{"formula": "Cr2RhCo2", "sg": "I4mm", "case": "(112) surface", "xc": "ML-RPBE", "RPBE Ead(OH) [eV]": -0.81}